Surrogate-model predictions

crystal & symmetry & case & theory & remark & result \\
\hline
SiC & F-43m & vacancy-mediated In diffusion, 3C, on C's site, paired with a vacancy of C, charge +1 & ML-estimated r2SCAN & - & migration barrier 5.77 eV \\
monoclinic HfO2 & - & B occupying one Hf site adjacent to a single Na atom replacing Hf & ML-estimated HSE06 & - & charge-conserving binding energy for B_Hf(-1) + Na_Hf(-3) → B_Hf–Na_Hf(-4) 0.22 eV \\
monoclinic ZrO2 & P21/c & In-on-Zr substitution and a single Fe atom replacing Zr side by side & ML-estimated HSE06 & - & binding energy (positive if they attract) (Fe_Zr(+1) + In_Zr(-1) → Fe_Zr–In_Zr(0)) 0.35 eV \\
wurtzite GaN & P63mc & Y substituting for Ga paired with the N vacancy at nearest-neighbour distance & ML-predicted HSE06 & shallow levels aren't counted & transition level for 0/-1 relative to the VBM 3.1 eV \\
silicon & - & one K atom in an interstitial position and the Pt_Si substitutional defect on neighbouring sites & estimated HSE06 & shallow levels aren't counted & location of ε(+1/0) above the valence band edge 0.53 eV \\
bixbyite In2O3 & Ia-3 & Be_In substitution paired with interstitial Cr & ML-predicted HSE06 & shallow levels aren't counted & transition level above valence band (+3/+2) 0.38 eV \\
α-Al2O3 & - & Fe on Al's site next to Hf on Al's site & estimated HSE06 & shallow levels aren't counted & transition level above valence band (-2/-3) 7.88 eV \\
β-Ga2O3 & C2/m & nearest-neighbour configuration of Sc on the Ga sublattice and one Ti atom in place of a host Ga atom & ML-predicted HSE06 & shallow levels aren't counted & +1/0 charge-state transition energy above the VBM 3.58 eV \\